Machine-learning estimates, not calculations

According to estimated r2SCAN+rVV10, a film of Ga(010) on Ta2O5(110) (remark: this method failed a lab check: a work of adhesion's change between two substrates) has a separation work of 0.9 J/m².
At the estimated r2SCAN+rVV10 level, an Al(100)/PrB6(111) stack shows an ideal work of separation (W_sep) of 1.4 J/m².
At the estimated r2SCAN+rVV10 level, an Ac(100)/TiSi2(021) (Cmcm) stack shows an ideal work of separation (W_sep) of 2.4 J/m².
According to estimated r2SCAN+rVV10, a NiSb(10-10)/SrSn(001) stack has an ideal work of separation (W_sep) of 1.3 J/m².
According to estimated r2SCAN+rVV10, an YbIn(110)/Pd2Ge(10-10) stack has an ideal work of separation (W_sep) of 2.7 J/m².
According to estimated r2SCAN+rVV10, a hexagonal Si3N4(0001)/BiI3(0001) stack has an ideal work of separation (W_sep) of 0.8 J/m².
According to estimated r2SCAN+rVV10, a TbZn(110)/NiGe(101) stack has an ideal work of separation (W_sep) of 2.9 J/m².
At the estimated r2SCAN+rVV10 level, Pnma PtSi(101) on R-3m PdCoO2(01-12) shows an ideal work of separation (W_sep) of 2 J/m².
According to estimated r2SCAN+rVV10, I41/amd WB(001) on Pnma ZrGe(110) has an ideal work of separation (W_sep) of 2.8 J/m².
According to estimated r2SCAN+rVV10, an Al(111)/LaN(100) stack (remark: this method failed a lab check: work of separation) has an ideal work of separation (W_sep) of 1.4 J/m².
At the estimated r2SCAN+rVV10 level, a cubic TaN(100)/RuB2(001) stack shows an ideal work of separation (W_sep) of 3.3 J/m².
At the estimated r2SCAN+rVV10 level, P4/mmm TiAlN2(001) [rock salt (100)] on R-3m NaScO2(10-14) (remark: this method failed a lab check: work of separation) shows an ideal work of separation (W_sep) of 1.1 J/m².